Compound; Symmetry; Functional; Elastic constant C13 [GPa]
PdAg₂Sn; P4/mmm; ML-r²SCAN; 98